tetragonal Zn4AsSe2I (001) (space group I-42m) was studied in ML-DFT-r2SCAN, where its E_vac − E_VBM equals 5.68 eV. Within ML-r2SCAN with HSE06's shift, melt-quenched amorphous 33.3Ta2O5·62.7TiO2·4GeO2 (remark: a learned potential made the glass; this method failed a lab check) is found to have a predicted Tauc gap of 4.25 eV. orthorhombic GaVO3 (space group Pnma) was studied in ML-DFT-HSE06, where its predicted electronic band gap equals 2.66 eV. Within ML-DFT-r2SCAN, rhombohedral Ti2V5C4N3 (01-15) (space group R-3m) is found to have a surface energy σ of 2.29 J m⁻². Within ML-DFT-r2SCAN, Nb as a dilute alloying solute in hexagonal yttrium (Y) (space group P63/mmc) is found to have an enthalpy of solution from the pure element of 1.20 eV. Within ML-DFT-r2SCAN, the a-SiO2/a-HfO2 interface with Ag–Ce oxide interlayer (cation ratio 50:50, total cation dose 10.9×10¹⁴ cm⁻²) (remark: a learned potential made the glass; this method failed a lab check; the HfO2 is largely crystalline) is found to have a ΔVt of -0.673 V. Within ML-DFT-r2SCAN, orthorhombic La2RhSi3 (001) (space group Fmmm) is found to have a WF of 2.09 eV. tetragonal La6MgAg3Pd20S25 (space group P4/mmm) was studied in ML-r2SCAN+rVV10, where its predicted electronic band gap equals 0.00 eV. Within ML-DFT-r2SCAN, the a-SiO2/a-HfO2 interface with Sr–Y oxide interlayer (cation ratio 50:50, total cation dose 3.6×10¹⁴ cm⁻²) (remark: a learned potential made the glass; this method failed a lab check; the HfO2 is largely crystalline) is found to have a ΔVt of -0.839 V. Within ML-DFT-r2SCAN, melt-quenched amorphous 70.1SiO2·19.5La2O3·10.4Sc2O3 (remark: a learned potential made the glass) is found to have a predicted electronic band gap taking tail states into account of 4.51 eV. monoclinic La8CuGe2 (space group C2/m) was studied in ML-DFT-r2SCAN, where its shear modulus G equals 15.8 GPa. amorphous Al2O3 with a crystalline TaAlN2 metal gate, with 7 O/nm² at the interface was studied in ML-DFT-r2SCAN (remark: a learned potential made the glass; this method failed a lab check), where its effective work function (EWF) equals 4.74 eV. Within ML-r2SCAN+rVV10, triclinic Rb6NaScPt2Cl18 (space group P-1) is found to have a predicted electronic band gap of 2.31 eV. Within ML-r2SCAN+rVV10 with HSE06 band edges, P6/mmm ScB2(11-20) on Pnma CaZrO3(001) (remark: this method failed a lab check) is found to have an n-type barrier height of 1.41 eV. Within ML-r2SCAN with hybrid band edges, amorphous Al0.6P0.4O1.16N0.5 on InP (remark: a learned potential made the glass; this method failed a lab check) is found to have a CBO (Al0.6P0.4O1.16N0.5 − InP) of 3.58 eV. monoclinic iron monotelluride (FeTe) (space group C2/c) was studied in ML-r2SCAN+U, where its average linear thermal expansivity at T = 300 K equals 16.2 ppm/K. triclinic BaLuGaTiO6 (space group P-1) was studied in ML-DFT-r2SCAN, where its ε(0) equals 23.9. MoSi2 (110)/monolayer α-In2Se3 (octahedral In down) was studied in ML-r2SCAN+rVV10, where its unrelaxed interfacial cleavage energy equals 1.24 J m⁻². orthorhombic YScPtCu (010) (space group Amm2) was studied in ML-DFT-r2SCAN, where its WF equals 3.21 eV. the CaSe (100)/MnPt (101) interface, lattice match 2 was studied in ML-r2SCAN+rVV10 (remark: this method failed a lab check), where its W_sep equals 1.18 J m⁻². Within ML-r2SCAN+rVV10, the YCuS2 (101)/TaON (100) interface (remark: this method failed a lab check) is found to have a W_sep of 0.91 J m⁻². Within ML-r2SCAN+rVV10, melt-quenched amorphous 82.4BaO·17.6Ta2O5 (remark: a learned potential made the glass) is found to have a formation energy per atom of -3.18 eV per atom. Within ML-r2SCAN+rVV10 with HSE06 band edges, P21/m In6S7(001) on F-43m ScPdSb(110) is found to have a VBO (In6S7 − ScPdSb) of -0.72 eV. Within ML-DFT-r2SCAN, monoclinic Mg3Au7 (100) (space group C2/m) is found to have a WF of 4.47 eV. hexagonal Si7PoO16 (space group P63/mmc) was studied in ML-DFT-r2SCAN, where its average linear thermal expansivity at T = 300 K equals 1.0 ppm/K. tetragonal MnPt4 (space group I4/m) was studied in ML-DFT-PBEsol, where its bulk resistivity at room temperature equals 42.2 uOhm cm. Within ML-r2SCAN+rVV10, the Er2O2Se (0001)/GdAlO3 (110) interface (remark: this method failed a lab check) is found to have a W_sep of 1.61 J m⁻². Within ML-DFT-r2SCAN, orthorhombic SmPdGa (space group Pnma) is found to have a bulk modulus of 98 GPa. orthorhombic Cs3MnO4 (space group Imm2) was studied in ML-r2SCAN+U+rVV10, where its formation energy per atom equals -1.76 eV per atom. Within ML-DFT-r2SCAN, hexagonal Ta2V3Mn (space group P63/mmc) is found to have a plasma energy ħω_p of 3.11 eV. Within ML-DFT-HSE06, rhombohedral CoCr3O6 (space group R3) is found to have a predicted electronic band gap of 3.70 eV. A neutral O vacancy in cubic Si2Li2O7 (space group Fd-3m) (oxygen chemical potential at its upper limit) was studied in ML-DFT-r2SCAN, where its formation energy equals -0.03 eV.